A fitted model's guesses for real and hypothetical materials (not simulated directly)

Crystal  Symmetry  System  Method  Remark  Ionisation energy [eV]
CuO  Pnma, no. 62  (101) surface, from the bulk band edges  ML-HSE06  -  6.35
ScVP<sub>2</sub>O<sub>8</sub>  C2/m, no. 12  (11-1) surface, from the bulk band edges  ML-r2SCAN+U  -  7.15
La<sub>2</sub>O<sub>2</sub>SnN<sub>2</sub>  P-3m1, no. 164  (10-10) surface, from the bulk band edges  ML-HSE06  -  4.47
Ag<sub>10</sub>AlBS<sub>6</sub>O<sub>2</sub>  I-42d, no. 122  (102) surface, from the bulk band edges  ML-HSE06  -  6.14
SrZr6C4N14  P321  (10-12) surface, from the bulk band edges  ML-HSE06  -  5.78
Al<sub>7</sub>Si<sub>4</sub>As<sub>7</sub>  P3m1, no. 156  (01-12) surface, from the bulk band edges  ML-HSE06  -  5.30
AuBiF<sub>6</sub>  P4<sub>1</sub>2<sub>1</sub>2, no. 92  (101) surface, from the bulk band edges  ML-r2SCAN  -  8.43
LaAgF<sub>4</sub>  P4/mmm, no. 123  (110) surface, from the bulk band edges  ML-r2SCAN  -  5.92
Ba3As2S8  P-3m1  (11-20) surface, from the bulk band edges  ML-r2SCAN+rVV10  -  5.68
Sr<sub>5</sub>Ge<sub>2</sub>N<sub>6</sub>  C2/c, no. 15  (110) surface, from the bulk band edges  ML-r2SCAN  -  2.56
ZnCuGdAs<sub>2</sub>  P3m1, no. 156  (01-12) surface, from the bulk band edges  ML-HSE06  -  4.01
K3ZnH5 (101)  No. 140  from the bulk band edges  ML-r2SCAN  -  4.70
BeSr<sub>2</sub>O<sub>3</sub>  C2/c, no. 15  (31-1) surface, from the bulk band edges  ML-HSE06  -  4.77
FeLi<sub>2</sub>GeO<sub>4</sub>  Pca2<sub>1</sub>, no. 29  (110) surface, from the bulk band edges  ML-r2SCAN+U  -  4.44
Fr2RbTl3IrF11  P21/m  (001) surface, from the bulk band edges  ML-HSE06  -  5.47
WO<sub>3</sub>  R-3c, no. 167  (01-12) surface, from the bulk band edges  ML-r2SCAN  -  8.69
NiAg<sub>2</sub>Ba<sub>2</sub>O<sub>2</sub>Se<sub>2</sub>  I4/mmm, no. 139  (001) surface, from the bulk band edges  ML-HSE06  -  5.83
Pd3(MnO4)2  P-1  (101) surface, from the bulk band edges  ML-HSE06  -  7.08
Ba<sub>3</sub>Se<sub>2</sub>S  P-3m1, no. 164  (10-11) surface, from the bulk band edges  ML-HSE06  -  4.97
P<sub>2</sub>Se<sub>3</sub>  R-3m, no. 166  (0001) surface, from the bulk band edges  ML-r2SCAN+rVV10  -  5.06
spinel CdDy<sub>2</sub>S<sub>4</sub>  -  (111) surface, from the bulk band edges  ML-r2SCAN+rVV10  4f levels left out  4.97
molybdomenite (PbSeO<sub>3</sub>)  -  (21-3) surface, from the bulk band edges  ML-r2SCAN  -  6.08
Cs<sub>3</sub>AsS<sub>3</sub>  P2<sub>1</sub>3, no. 198  (201) surface, from the bulk band edges  ML-HSE06  -  4.32
Y<sub>2</sub>Sr<sub>2</sub>Se<sub>5</sub>  P2<sub>1</sub>/m, no. 11  (100) surface, from the bulk band edges  ML-r2SCAN+rVV10  -  4.88
Ba<sub>3</sub>S<sub>4</sub>Br<sub>2</sub>  C2/c, no. 15  (110) surface, from the bulk band edges  ML-HSE06  -  5.69
SiAs<sub>2</sub>  Pbam, no. 55  (110) surface, from the bulk band edges  ML-r2SCAN+rVV10  -  5.11
AlBe<sub>2</sub>AgO<sub>4</sub>  I-42m, no. 121  (001) surface, from the bulk band edges  ML-r2SCAN  -  4.79
K<sub>3</sub>HSe<sub>2</sub>O<sub>8</sub>  C2/c, no. 15  (001) surface, from the bulk band edges  ML-r2SCAN  -  6.67
SnZrO<sub>4</sub>  Cmmm, no. 65  (010) surface, from the bulk band edges  ML-HSE06  -  8.70
FeScCa<sub>2</sub>Sr<sub>2</sub>Cl<sub>2</sub>O<sub>6</sub>  P-1, no. 2  (001) surface, from the bulk band edges  ML-r2SCAN+U  -  5.78
Rb<sub>3</sub>AsO<sub>4</sub>  Pnma, no. 62  (100) surface, from the bulk band edges  ML-HSE06  -  6.01
Cd2Pt3O8  C2/m  (111) surface, from the bulk band edges  ML-r2SCAN  -  6.05